At the ML-DFT (r2SCAN) level, CaCrSeO₆ (I4₁/amd) shows a K/G of 2.22.

At the ML-DFT (r2SCAN) level, K₂LiC₆N₉ (P6₃/m) shows a K/G of 2.60.

At the ML-DFT (r2SCAN) level, Y₅RhIn₄ (P4/mmm) shows a K/G of 2.52.

According to ML-DFT (r2SCAN), Sc₃Mg₉Ga₃Si₂ (P6̄2m) has a K/G of 1.47.

According to ML-DFT (r2SCAN), Ca2AgCuF8 (P-1) has a K/G of 2.18.

According to ML-DFT (r2SCAN), ScMgAlIn (Pmmm) has a K/G of 1.28.

According to ML-DFT (r2SCAN), La₅Hf₅Zn₁₂Ni₈ (P1) has a K/G of 2.67.

At the ML-DFT (r2SCAN) level, V4HAs2 (Pbam) shows a K/G of 1.49.

According to ML-DFT (r2SCAN), Ti₂Co₂Al (Cmmm) has a K/G of 2.03.

According to ML-DFT (r2SCAN), La₂Au₃CuZn₄ (P4̄m2) has a K/G of 6.75.

At the ML-DFT (r2SCAN) level, MgLaAuGe (P3m1) shows a K/G of 2.01.

According to ML-DFT (r2SCAN), Cu₂In₂Al (P4bm) has a K/G of 2.30.

According to ML-DFT (r2SCAN), SrHgCd₂ (Cmcm) has a K/G of 2.61.

According to ML-r2SCAN+rVV10, Tl₃Nb₂Se₄ (R3m) has a K/G of 2.45.

According to ML-DFT (r2SCAN), Tb₇ZnS₅ (Cmcm) has a K/G of 1.87.

At the ML-DFT (r2SCAN) level, CeZnAu₄ (R3m) shows a K/G of 4.62.

According to ML-DFT (r2SCAN), ZnHf₃O (Pm3̄m) has a K/G of 2.85.

At the ML-DFT (r2SCAN) level, CaY₂Sn₆IrRu (I4̄m2) shows a K/G of 2.50.

At the ML-DFT (r2SCAN) level, NbW₂C₃ (P6̄2m) shows a K/G of 1.51.

At the ML-DFT (r2SCAN) level, MnTi₄Se₈ (C2/m) shows a K/G of 1.41.

According to ML-DFT (r2SCAN), TiAl2Ga6SiMo2 (P-6m2) has a K/G of 1.63.

At the ML-DFT (r2SCAN) level, Sc₄Rh₃Pt (R3̄m) shows a K/G of 4.46.

At the ML-DFT (r2SCAN) level, Ag₅Hf₂F₁₃ (C2/m) shows a K/G of 4.90.

At the ML-r2SCAN+rVV10 level, CdAl₂Cl₈ (P2/c) shows a K/G of 1.89.

According to ML-r2SCAN+rVV10, Sc₄Bi₃As (Cmmm) has a K/G of 1.73.

According to ML-DFT (r2SCAN), YIn₈Cu₂₄Ni₄Ir₃ (Cmmm) has a K/G of 2.86.

According to ML-DFT (r2SCAN), CaGaIn (Cm) has a K/G of 1.59.

At the ML-DFT (r2SCAN) level, Ti₃Mn₂Co₄Pt₃ (P4/mmm) shows a K/G of 2.04.

At the ML-DFT (r2SCAN) level, Zr₃Pd₄Bi₄ (P4̄3m) shows a K/G of 2.60.

According to ML-DFT (r2SCAN), Sr₂Pt₂Cu₃ (C2/m) has a K/G of 2.56.

At the ML-DFT (r2SCAN) level, Ti₂Al (Cmmm) shows a K/G of 1.79.

At the ML-r2SCAN+rVV10 level, IrAsS₄ (C2/m) shows a K/G of 1.39.